Estimated by a model fitted to DFT

compound & theory & remark & result \\
\hline
Mg-terminated KMgF₃(001) covered by Li(110) & ML-predicted r²SCAN+rVV10 & this method failed a lab check: a work of adhesion's change between two substrates & work of interfacial separation per unit area 0.6 J/m^2 \\
R3m MoS2(0001) on Fd-3m C(111) & ML-predicted r²SCAN+rVV10 & - & interface separation energy 0.9 J/m^2 \\